| Formula | Symmetry | Method | Volume-specific absorption cross-section σ_abs/V of a small sphere in H₂O (700–1350 nm) [μm²/μm³] |
|---|---|---|---|
| Ti18Si4As6Pd6Rh3 | Pmma, No. 51 | ML-r2SCAN | 4.61 |
| AsPt3 | R-3m, No. 166 | ML-r2SCAN | 3.80 |
| Nb2SeS2 | P-1 | ML-r2SCAN+rVV10 | 5.97 |
| Pd2CdTe6 | R-3, No. 148 | ML-r2SCAN+rVV10 | 4.79 |